Estimates for ideal, clean interfaces

{"formula": "film of TiAl(001) (P4/mmm) on Ti3SiC2(10-12) (P63/mmc)", "xc": "ML-estimated r2SCAN+rVV10", "work per unit area to separate the interface into two free surfaces [J/m^2]": 4.16}
{"formula": "film of Na(110) (Im-3m) on Ir3Ge7(100) (Im-3m)", "xc": "ML-estimated r2SCAN+rVV10", "work per unit area to separate the interface into two free surfaces [J/m^2]": 1.45}
{"formula": "P63/m Si3N4(10-10) on Fm-3m Rb2Te(111)", "xc": "ML-estimated r2SCAN+rVV10", "work per unit area to separate the interface into two free surfaces [J/m^2]": 0.84}
{"formula": "film of TmTl(110) (Pm-3m) on LaGa2(10-11) (P6/mmm)", "xc": "ML-estimated r2SCAN+rVV10", "work per unit area to separate the interface into two free surfaces [J/m^2]": 1.84}
{"formula": "film of Rh2O3(001) (Pbcn) on Bi12SiO20(110) (I23)", "xc": "ML-estimated r2SCAN+rVV10", "work per unit area to separate the interface into two free surfaces [J/m^2]": 1.19}
{"formula": "film of Ag(110) (Fm-3m) on CsICl2(01-12) (R-3m)", "xc": "ML-estimated r2SCAN+rVV10", "remark": "this method failed a lab check: work of separation", "work per unit area to separate the interface into two free surfaces [J/m^2]": 0.43}
{"formula": "Pnma FeB(001) on Pm-3m Cu3Au(111)", "xc": "ML-estimated r2SCAN+rVV10", "work per unit area to separate the interface into two free surfaces [J/m^2]": 2.74}
{"formula": "film of In(101) (I4/mmm) on ZnTe(111)B (F-43m)", "xc": "ML-estimated r2SCAN+rVV10", "remark": "this method failed a lab check: work of separation", "work per unit area to separate the interface into two free surfaces [J/m^2]": 0.7}
{"formula": "Fm-3m Al(100) on I-42d AgAlTe2(110)", "xc": "ML-estimated r2SCAN+rVV10", "remark": "this method failed a lab check: work of separation", "work per unit area to separate the interface into two free surfaces [J/m^2]": 0.61}
{"formula": "film of PrHg(111) (Pm-3m) on SrMg2N2(0001) (P-3m1)", "xc": "ML-estimated r2SCAN+rVV10", "remark": "this method failed a lab check: work of separation", "work per unit area to separate the interface into two free surfaces [J/m^2]": 1.34}
{"formula": "film of Nb2O5(100) (C2/c) on YScO3(110) (Pnma)", "xc": "ML-estimated r2SCAN+rVV10", "work per unit area to separate the interface into two free surfaces [J/m^2]": 1.96}
{"formula": "film of PtCoO2(0001) (R-3m) on BaWO4(112) (I41/a)", "xc": "ML-estimated r2SCAN+rVV10", "remark": "this method failed a lab check: work of separation", "work per unit area to separate the interface into two free surfaces [J/m^2]": 1.86}
{"formula": "film of TaB2(10-12) (P6/mmm) on Ti2GaN(10-11) (P63/mmc)", "xc": "ML-estimated r2SCAN+rVV10", "work per unit area to separate the interface into two free surfaces [J/m^2]": 3.09}
{"formula": "film of ZrGe(001) (Pnma) on GeSe(001) (Pnma)", "xc": "ML-estimated r2SCAN+rVV10", "remark": "this method failed a lab check: work of separation", "work per unit area to separate the interface into two free surfaces [J/m^2]": 1}
{"formula": "film of ZnSnP2(110) (I-42d) on InGaP2(112) (P-4m2) [zincblende (110)]", "xc": "ML-estimated r2SCAN+rVV10", "work per unit area to separate the interface into two free surfaces [J/m^2]": 1.87}
{"formula": "Ccce AuSn4(010) on P42/mnm IrO2(110)", "xc": "ML-estimated r2SCAN+rVV10", "work per unit area to separate the interface into two free surfaces [J/m^2]": 2.34}